Rough figures, taken from calculations and perturbed at random.

Approximate r²SCAN puts the segregation energy (from the interior of Ge) for P in place of Ge or Si at the interface of Si0.5Ge0.5 on Ge(001) (0.78×10¹⁴ per cm²) (remark: the alloy is an ordered stand-in) at -0.1 eV.
The table lists the approximate r²SCAN segregation energy (from the interior of GaAs) for Sc_Al or Sc_Ga at the Al0.5Ga0.5As/GaAs(001) interface (1.56 x 10^14 cm^-2) as about -0.06 eV.
System: an interfacial Te_Ge or Te_Si defect in the Si0.5Ge0.5/Si(001) heterostructure (0.84 x 10^14 cm^-2) (remark: the alloy is an ordered stand-in); functional: approximate r²SCAN; segregation energy (from the interior of Si): -0.02 eV.
Q: What is the approximate HSE segregation energy (from the interior of GaAs) for an interstitial hydrogen atom at the interface of AlAs grown on (001)-oriented GaAs (1.56 x 10^14 cm^-2) (remark: a nearly equal site gives another shift)? A: -0.1 eV.
According to approximate r²SCAN, the segregation energy (from the interior of In0.5Ga0.5As) for N in place of As at the interface of In0.5Al0.5As on In0.5Ga0.5As(001) (1.44×10¹⁴ per cm²) equals -0.7 eV.
The value we adopt for the approximate r²SCAN segregation energy (from the interior of InP) of Mn_Ga or Mn_In at the In0.5Ga0.5As/InP(001) interface (1.43 x 10^14 cm^-2) is -0.04 eV.
We consider the F interstitial at the interface between Ge and the Si(111) substrate (1.95 x 10^14 cm^-2) (remark: another sort of site lies lower), for which the approximate HSE segregation energy (from the interior of Ge) is about -0.09 eV.
